Rough figures, taken from calculations and perturbed at random.

Entry for B_Ga or B_In at the In0.5Ga0.5P/GaAs(001) interface (1.56 × 10¹⁴ atoms per square centimeter): approximate HSE06 hybrid DFT energy on the Ga site in the first atomic layer of In0.5Ga0.5P relative to the main interface site = about -0.01 eV.
Going by approximate r2SCAN meta-GGA, the energy on the As site in the first atomic layer of In0.5Al0.5As relative to the main interface site for C_As or C_P at the In0.5Al0.5As/InP(001) interface (1.43 × 10¹⁴ atoms per square centimeter) should be about -0.01 eV.
With the approximate r2SCAN meta-GGA functional, the E(Ga site, bulk Al0.5Ga0.5As) − E(main interface site) for Fe_Al or Fe_Ga at the Al0.5Ga0.5As/GaAs(001) interface (1.56 × 10¹⁴ atoms per square centimeter) works out to about 0.0 eV.
For the E(Ga site, bulk GaN) − E(main interface site) for Mn in place of Ga or In at the interface of In0.25Ga0.75N on GaN(0001) (2.85×10¹⁴ per cm²) (remark: a nearly equal site gives another shift), the approximate r2SCAN meta-GGA value is 0.2 eV.
Entry for Si in place of Al, Ga or In at the interface of In0.5Al0.5As on In0.5Ga0.5As(001) (1.44×10¹⁴ per cm²): approximate r2SCAN meta-GGA E(In site, bulk In0.5Al0.5As) − E(main interface site) = about 0.2 eV.
When substitutional Sn on the Al, Ga or In site at the In0.5Al0.5P/In0.5Ga0.5P(001) heterointerface (1.55 × 10¹⁴ atoms per square centimeter) is treated with approximate HSE06 hybrid DFT, the E(Ga site, bulk In0.5Ga0.5P) − E(main interface site) is about -0.04 eV.
Next is Cl_i at the In0.5Ga0.5P/GaAs(001) heterointerface (1.56 × 10¹⁴ atoms per square centimeter), where approximate HSE06 hybrid DFT puts the interstitial energy in the GaAs interior with respect to the main interface site at about 0.40 eV.
In approximate HSE06 hybrid DFT, the energy with respect to the main interfacial site when replacing Si in the silicon interior associated with P substituting for Ge or Si at the Ge/Si(001) heterointerface (1.69 × 10¹⁴ atoms per square centimeter) is -0.03 eV.
For the GaAs/Ge(001) heterojunction with B replacing an interfacial Ge atom (1.55 × 10¹⁴ atoms per square centimeter), we find the approximate HSE06 hybrid DFT energy with respect to the main interfacial site when replacing Ge in the germanium interior to be about 0.0 eV.
[approximate r2SCAN meta-GGA] The energy of the Ga-site substitutional defect in the fourth atomic layer on the In0.5Ga0.5As side, relative to the primary interface site for substitutional Sc on the Al, Ga or In site at the In0.5Al0.5As/In0.5Ga0.5As(001) heterointerface (1.44 × 10¹⁴ atoms per square centimeter) is about 0.01 eV.
